Learned estimates of DFT results

Task: estimate the ML-r²SCAN result for Hf16Ti8Te12P9S3 [P-6m2].
Answer: colour CIELAB (L*) 72.8

Task: estimate the ML-r²SCAN result for SrY2Zn3Ge3O [No. 25].
Answer: unscreened plasma energy of free electrons 1.96 eV

Q: What does ML-r²SCAN give for V6Cr5W [No. 71] (remark: probably metallic, and in good metals electrons carry most of the heat)?
A: The minimum lattice thermal conductivity is 1.08 W/(m K).

Q: What does ML-r²SCAN give for NbPd6Ru [P4/mmm]?
A: The elastic constant (C12) is 164 GPa.

Task: estimate the ML-r²SCAN result for Rb2BiMoO4(AsO4) [Ibca].
Answer: vibrational free energy (100 K) 54.7 meV/atom

Task: estimate the ML-r2SCAN+rVV10 shifted to the HSE06 gap result for KLiPbCl6 [No. 149].
Answer: predicted onset above band gap 0.104 eV

Q: What does ML-r²SCAN give for Mn2Nb6AlGa3C4 [No. 156]?
A: The interband ε2 (0.75 eV) is 37.1.

Task: estimate the ML-r²SCAN result for CaV63N64 [No. 225].
Answer: longitudinal sound speed 9.35 km/s

Task: estimate the ML-r²SCAN result for La2NiSnC [No. 11].
Answer: interband ε2 (2 eV) 13.4

Task: estimate the ML-r2SCAN+rVV10 result for Ba8Nb6Co9Pd2 [No. 164].
Answer: log moment slope with log volume 1.19

Task: estimate the ML-r²SCAN result for K24Pr7LuSb16O48 [No. 164] (remark: 4f moments left out).
Answer: net magnetic moment 0.000 μB per atom

Task: estimate the ML-r2SCAN+rVV10 result for a-As-Te-Ge (28 at.% Te and 19 at.% Ge, balance As) (remark: a learned potential made the glass).
Answer: mean bond length 2.549 Å

Q: What does ML-r²SCAN give for NbMn2Rh6 [No. 12]?
A: The highest plasma frequency is 3.11 eV.

Q: What does ML-r²SCAN give for La2Rh2Al3 [C2/m]?
A: The reflectance (633 nm) is 53.5 %.

Q: What does ML-r²SCAN give for eulytite (Bi4Si3O12) (at 300 K)?
A: The four phonon percent of heat carrying phonons scattering is 9.6.

Task: estimate the ML-r²SCAN result for Zn4FAu5 [P4/mmm].
Answer: interband ε2 (0.75 eV) 41.8